Output of a DFT surrogate (not simulated directly):

Compound	Symmetry	System	Method	Result
orthorhombic Tl2BePo2	Ibam, #72	-	ML-r2SCAN+rVV10 shifted to the HSE06 gap	birefringence at 589 nm 0.86
monoclinic SrLa4Te5	Cm, #8	-	ML-r2SCAN+rVV10	resistivity times mean free path along best axis 20.6 ×10⁻¹⁶ Ω m²
cubic MoFeGe	F-43m, #216	-	ML-r2SCAN	permittivity at 633 nm (ε2) 35.6
tetragonal Ca2IrPt	P4/nmm, #129	-	ML-r2SCAN	universal anisotropy index 1.28
monoclinic Ca4Sc3Cd2Sb3O18	P21/m, #11	at 300 K	ML-r2SCAN	tunnelling percent of conductivity 26.5
rhombohedral TlYTe2	R-3m, #166	at 300 K	ML-r2SCAN+rVV10	frequency below which heat is carried (90%) 117 cm-1
Al0.6875Ga0.3125As0.5P0.5–gallium phosphide heterointerface, pseudomorphic on GaAs(110)	-	-	ML-HSE06+SOC	predicted second layer's gap 1.69 eV
rhombohedral Sr9CaMn4S2O23	R-3, #148	-	ML-r2SCAN+U and HSE06	birefringence 0.026